Machine-learning estimates for materials that may not exist:

ML-HSE06 + SOC run on junction between In0.1875Al0.3125Ga0.5As and Al0.75Ga0.25As0.3125Sb0.6875 on GaAs(001) (remark: this method failed a lab check) finished: barrier height for electrons going from In0.1875Al0.3125Ga0.5As to Al0.75Ga0.25As0.3125Sb0.6875 = 0.0 eV
ML-HSE06 + SOC run on junction between AlxGa1−xN (x = 0.5625) and InxAl1−xN (x = 0.125) on GaN(10−10) (remark: this method failed a lab check) finished: barrier height for electrons going from Al0.5625Ga0.4375N to In0.125Al0.875N = -0.1 eV
ML-HSE06 + SOC run on junction between AlAs1−xPx (x = 0.375) and InxAl1−xAs (x = 0.125) on In0.125Al0.875As(001) (remark: this method failed a lab check) finished: barrier height for electrons going from AlAs0.625P0.375 to In0.125Al0.875As = 0.3 eV
ML-HSE06 + SOC run on junction between AlAs1−xPx (x = 0.4375) and InxGa1−xP (x = 0.25) on GaAs(110) (remark: this method failed a lab check) finished: barrier height for electrons going from AlAs0.5625P0.4375 to In0.25Ga0.75P = 0.2 eV
ML-HSE06 + SOC run on junction between InAs1−xPx (x = 0.4375) and Zn0.375Cd0.1875Mg0.4375Se on GaAs(001) (remark: this method failed a lab check) finished: barrier height for electrons going from InAs0.5625P0.4375 to Zn0.375Cd0.1875Mg0.4375Se = 0.5 eV
ML-HSE06 + SOC run on junction between Si1−xGex (x = 0.96875) and AlAs1−xSbx (x = 0.1875) on AlAs0.75Sb0.25(001) (remark: this method failed a lab check) finished: barrier height for electrons going from Si0.03125Ge0.96875 to AlAs0.8125Sb0.1875 = 0.3 eV
ML-HSE06 + SOC run on junction between CdS and InxGa1−xAs (x = 0.625) on InP(001) (remark: this method failed a lab check) finished: barrier height for electrons going from CdS to In0.625Ga0.375As = -0.2 eV
ML-HSE06 + SOC run on junction between In0.3125Ga0.6875As0.875Sb0.125 and GaAs on InSb(001) (remark: this method failed a lab check) finished: barrier height for electrons going from In0.3125Ga0.6875As0.875Sb0.125 to GaAs = 0.0 eV
ML-HSE06 + SOC run on junction between In0.1875Al0.125Ga0.6875P and Al0.25Ga0.75As0.8125P0.1875 on GaAs(001) (remark: this method failed a lab check) finished: barrier height for electrons going from In0.1875Al0.125Ga0.6875P to Al0.25Ga0.75As0.8125P0.1875 = 0.1 eV
ML-HSE06 + SOC run on junction between ZnxCd1−xTe (x = 0.0625) and GaAs1−xSbx (x = 0.8125) on ZnTe(110) (remark: this method failed a lab check) finished: barrier height for electrons going from Zn0.0625Cd0.9375Te to GaAs0.1875Sb0.8125 = -0.4 eV
ML-HSE06 + SOC run on junction between InxAl1−xP (x = 0.0625) and In0.25Al0.0625Ga0.6875P on GaAs(001) (remark: this method failed a lab check) finished: barrier height for electrons going from In0.0625Al0.9375P to In0.25Al0.0625Ga0.6875P = 0.5 eV
ML-HSE06 + SOC run on junction between MgS1−xTex (x = 0.125) and AlAs1−xPx (x = 0.25) on InP(001) (remark: this method failed a lab check) finished: barrier height for electrons going from MgS0.875Te0.125 to AlAs0.75P0.25 = -0.5 eV
ML-HSE06 + SOC run on junction between In0.375Al0.3125Ga0.3125Sb and Al0.4375Ga0.5625As0.3125Sb0.6875 on In0.5Ga0.5Sb(110) (remark: this method failed a lab check) finished: barrier height for electrons going from In0.375Al0.3125Ga0.3125Sb to Al0.4375Ga0.5625As0.3125Sb0.6875 = -0.3 eV
ML-HSE06 + SOC run on In0.125Ga0.875Sb/InP0.6875Sb0.3125 on GaSb(001) (remark: this method failed a lab check) finished: barrier height for electrons going from In0.125Ga0.875Sb to InP0.6875Sb0.3125 = -0.4 eV
ML-HSE06 + SOC run on junction between CdSe1−xTex (x = 0.625) and HgxCd1−xTe (x = 0.6875) on MgS0.125Se0.0625Te0.8125(001) (remark: this method failed a lab check) finished: barrier height for electrons going from CdSe0.375Te0.625 to Hg0.6875Cd0.3125Te = -0.5 eV
ML-HSE06 + SOC run on junction between Ge and Al0.6875Ga0.3125As0.6875P0.3125 on GaAs(001) (remark: this method failed a lab check) finished: barrier height for electrons going from Ge to Al0.6875Ga0.3125As0.6875P0.3125 = 0.0 eV
ML-HSE06 + SOC run on junction between AlP1−xSbx (x = 0.25) and Al0.9375Ga0.0625As0.625P0.375 on InP(001) (remark: this method failed a lab check) finished: barrier height for electrons going from AlP0.75Sb0.25 to Al0.9375Ga0.0625As0.625P0.375 = 0.1 eV
ML-HSE06 + SOC run on junction between Si0.6875Ge0.28125Sn0.03125 and Si1−xGex (x = 0.75) on Si0.3125Ge0.6875(001) (remark: this method failed a lab check) finished: barrier height for electrons going from Si0.6875Ge0.28125Sn0.03125 to Si0.25Ge0.75 = 0.4 eV
ML-HSE06 + SOC run on junction between In0.625Al0.375As0.6875P0.3125 and MgS1−xSex (x = 0.5625) on InP(110) (remark: this method failed a lab check) finished: barrier height for electrons going from In0.625Al0.375As0.6875P0.3125 to MgS0.4375Se0.5625 = 0.5 eV
ML-HSE06 + SOC run on junction between AlSb and InxAl1−xAs (x = 0.875) on In0.3125Al0.6875As0.4375Sb0.5625(001) (remark: this method failed a lab check) finished: barrier height for electrons going from AlSb to In0.875Al0.125As = -1.2 eV
ML-HSE06 + SOC run on junction between InxGa1−xAs (x = 0.0625) and AlP on Al0.9375Ga0.0625As(110) (remark: this method failed a lab check) finished: barrier height for electrons going from In0.0625Ga0.9375As to AlP = -0.1 eV
ML-HSE06 + SOC run on junction between AlAs1−xPx (x = 0.3125) and GaP1−xSbx (x = 0.5) on Ge(110) (remark: this method failed a lab check) finished: barrier height for electrons going from AlAs0.6875P0.3125 to GaP0.5Sb0.5 = 0.2 eV
ML-HSE06 + SOC run on junction between In0.625Ga0.375As0.9375Sb0.0625 and InAs1−xPx (x = 0.5) on GaSb(110) (remark: this method failed a lab check) finished: barrier height for electrons going from In0.625Ga0.375As0.9375Sb0.0625 to InAs0.5P0.5 = 0.2 eV
ML-HSE06 + SOC run on junction between Al0.125Ga0.875P0.625Sb0.375 and GaP on GaP(001) (remark: this method failed a lab check) finished: barrier height for electrons going from Al0.125Ga0.875P0.625Sb0.375 to GaP = 0.3 eV